These calculated values have been blurred a little, so none is exact

Task: estimate the approximate HSE06 result for the In-on-Ga substitution in the first coordination shell of one C atom in place of a host N atom in wurtzite GaN (P63mc).
Answer: ε(0/-1) referenced to the valence band edge 0.6 eV